Properties predicted by machine learning for real and hypothetical materials:

Mg2Zr15Al4Pb9Au3 (Cmmm) by ML-r2SCAN => modulus of rigidity (G) 48.3 GPa
orthorhombic Mg2As2O7 (#74) by ML-r2SCAN => K_0 183 GPa
orthorhombic TlScZr2Se6 (#63), calculated at 300 K by ML-r2SCAN+rVV10 => phonon thermal conductivity of the isotopically pure crystal 1.13 W/mK
orthorhombic RaY2Se4 (#62) by ML-r2SCAN, quasi-harmonic to first order => mean linear thermal expansion coefficient at 300 K from r2SCAN 11.7 ×10⁻⁶ K⁻¹
orthorhombic Hf2TiN2 (#71) by ML-r2SCAN, quasi-harmonic to first order => mean linear thermal expansion coefficient at 300 K from r2SCAN 5.8 ×10⁻⁶ K⁻¹
amorphous (TiO2)0.382(Al2O3)0.172(ZrO2)0.344(Nb2O5)0.102 by ML-r2SCAN+rVV10 (remark: a learned potential made the glass) => formation energy -3.30 eV atom⁻¹
crystalline Zr3MoN4 electrode on a-HfO2 by ML-r2SCAN (remark: a learned potential made the glass) => unrelaxed W_ad 2.35 J m-2
hexagonal YHSe (#187) by ML-PBEsol => modulus of rigidity (G) 70 GPa
amorphous (Al2O3)0.325(SiO2)0.344(MgO)0.331 by ML-HSE06 (remark: a learned potential made the glass) => estimated gap with tail states 5.24 eV
trigonal Sr5Nb4O15 (#164), calculated at 300 K by ML-r2SCAN => phonon thermal conductivity of the isotopically pure crystal 2.27 W/mK
amorphous Tm2O3 on Si by ML-r2SCAN with hybrid band edges, after melting in r2SCAN (remark: this method failed a lab check; 4f levels left out) => electron injection barrier 1.60 eV
triclinic AgZr7O16 (#1) by ML-r2SCAN => r2SCAN electronic dielectric constant 6.46
(001) tetragonal GdZr3Sc2Mg2Ge4H3 surface (#129) by ML-r2SCAN => WF 3.07 eV
1L-ZrSe3 in contact with Os(0001) by ML-r2SCAN+rVV10 => work per unit area to rigidly separate the interface 2.15 J m-2
(0001) trigonal YGaIrO6 surface (#163) by ML-PBEsol => ionization energy 6.44 eV
H in Cu at 700 K by ML-r2SCAN => ΔG_seg at grain boundaries -0.20 eV
amorphous Y40C38Si22 oxide by ML-r2SCAN+rVV10 (remark: a learned potential made the glass) => density ρ 3.93 g/cm³
Zn0.48In0.21Hf0.18Ge0.13O1.415 glass by ML-r2SCAN+rVV10 (remark: a learned potential made the glass) => formation energy -2.11 eV atom⁻¹
(010) orthorhombic YPd3Ag2 surface (#65) by ML-r2SCAN => specific surface energy 1.15 J m-2
SrMgCuF6 (Cmce) by ML-r2SCAN => ε(0) 7.1
tetragonal Rb4OSe (#123) by ML-r2SCAN+rVV10 => conduction-band effective mass 0.37 m₀
amorphous Al53Te47 oxynitride with 40% N by ML-HSE06 (remark: a learned potential made the glass) => estimated gap with tail states 2.81 eV
tetragonal Y2O2Te (#139), F dopant on an O site, at the chemical potential limit most favorable to the defect by ML-r2SCAN with HSE06 band edges (remark: further charges may be stable) => formation energy with the Fermi level at midgap -0.87 eV
Re(0001) on Ga2O3(11−20) (corundum structure) by ML-r2SCAN+rVV10 with HSE06 band edges => Schottky barrier height for electrons 0.83 eV